compound & space group & functional & CIE 1976 lightness \\
\hline
monoclinic Ba₂Ag₆AuGa & No. 12 & ML-r²SCAN & 83.3 \\
Ru4Rh2Co3 & C2/m & ML-r²SCAN & 88.7 \\